| Formula | Symmetry | System | Theory | Remark | Result |
|---|---|---|---|---|---|
| PbCO₃ | P2/c, No. 13 | (010) facet, from the bulk band edges | ML-HSE | - | VBM depth below vacuum 7.14 eV |
| C14 Laves phase DyOs₂ | - | - | ML-r²SCAN | - | ΔHf -0.34 eV/atom |
| Ca₈La₈Te₅Se₁₅ | Aea2, No. 41 | - | ML-r²SCAN | - | electronic dielectric permittivity εel (r2SCAN meta-GGA) 6.96 |
| Ca₄Co₈Ge₄AsP₃ | P1, No. 1 | - | ML-r²SCAN | - | intrinsic resistivity at 300 K 43.1 μΩ-cm |
| K₂HgO₂ (001) on SnO₂ (100) | - | - | ML-r2SCAN+rVV10 with HSE06 band edges | - | valence-band edge of K₂HgO₂ above that of SnO₂ 2.73 eV |
| Cd₂V₂O₇ | P-1, No. 2 | point defect Ir_V | an ML model of the study of a defect (r2SCAN, against HSE06's band edges) | further charges may be stable | defect formation energy at mid-gap under the most favorable growth conditions 2.25 eV |
| LiTa₂NbO₈ | Cmmm, No. 65 | - | ML-HSE | - | estimated band gap Eg 3.75 eV |
| Y₃HfAlSi₃Pd₆ | P2₁/m, No. 11 | (10-2) facet | ML-r2SCAN+rVV10 | - | electron work function 3.84 eV |
| NbV2Ir3 | P4/mmm | (112) surface | ML-r²SCAN | - | electron work function 4.32 eV |
| TaNi₂C₆ | R-3m, No. 166 | - | ML-r2SCAN+rVV10 | - | G-modulus 105 GPa |
| CuScS2 | P3m1 | F on S's site | ML-r2SCAN with HSE06 band edges | further charges may be stable | (0/−) thermodynamic transition level above the valence band edge 1.90 eV |
| AgGaSnS₄ | I-4, No. 82 | - | ML-r2SCAN and r2SCAN+rVV10 | - | electronic dielectric constant 5.95 |
| YScPa₆N₁₂ | Ia-3, No. 206 | - | ML-r²SCAN | - | electronic dielectric constant 8.9 |
| GeS bilayer | - | - | ML-r2SCAN+rVV10 | this method failed a lab check | work of separation W_sep 0.461 J m-2 |
| ThIn₃ | P6₃/mmc, No. 194 | - | ML-GGA-PBEsol | - | estimated band gap Eg 0.00 eV |
| Fr₂ZrSe₃ | Cmcm, No. 63 | - | ML-r2SCAN+rVV10 | - | ΔHf -1.60 eV/atom |